Values estimated by a neural network

We ran ML-r2SCAN+rVV10 on monoclinic AgIrNb4 in P2/m and found that its avg. Im ε_inter for λ from 800 to 2500 nm is 57. We ran ML-r²SCAN on InRh6Ga5 in Immm and found that its avg. Im ε_inter for λ from 800 to 2500 nm is 19. When Ca2Ir3PtSr4 in P-4m2 is calculated with ML-r²SCAN, the avg. Im ε_inter for λ from 800 to 2500 nm is 21. When orthorhombic ScTi14InO24 in Pmm2 is calculated with ML-r²SCAN, the avg. Im ε_inter for λ from 800 to 2500 nm is 8. When cubic YRhCuAl in F-43m is calculated with ML-r²SCAN, the avg. Im ε_inter for λ from 800 to 2500 nm is 30. We ran ML-r2SCAN+rVV10 on orthorhombic PtAuInTe3 in Cmcm and found that its avg. Im ε_inter for λ from 800 to 2500 nm is 39. We ran ML-r²SCAN on orthorhombic ZrVZn10Cu6Ag6 in Immm and found that its avg. Im ε_inter for λ from 800 to 2500 nm is 61. We ran ML-r²SCAN on orthorhombic Sn2RhTe4 in Imma and found that its avg. Im ε_inter for λ from 800 to 2500 nm is 21. When orthorhombic Ca3Cu11 in Immm is calculated with ML-r²SCAN, the avg. Im ε_inter for λ from 800 to 2500 nm is 39. We ran ML-r²SCAN on LaPt5Ge in P4/mmm and found that its avg. Im ε_inter for λ from 800 to 2500 nm is 19. When rhombohedral CeNiAl in R3 is calculated with ML-r²SCAN, the avg. Im ε_inter for λ from 800 to 2500 nm is 40. When V2Co3B2 in Cmmm is calculated with ML-r²SCAN, the avg. Im ε_inter for λ from 800 to 2500 nm is 44.